compound & space group & case & theory & result \\
\hline
tetragonal MgF$_2$ & P4$_2$/mnm & 300 K & ML-r2SCAN & lattice thermal conductivity κ$_l$ in the c direction 26.8 W m-1 K-1 \\
rhombohedral Ba$_2$LaPd$_9$ & R$\bar{3}$m & - & ML-r2SCAN & interband contribution to ε$_2$ at 0.75 eV 26.8 \\
orthorhombic NiCoB$_3$ & Cmcm & - & ML-r2SCAN & bulk modulus 272 GPa \\
hexagonal RaO & P6$_3$/mmc & 300 K & ML-r²SCAN+rVV10 & lattice thermal conductivity κ$_L$ for 100 nm grains 2.92 W m-1 K-1 \\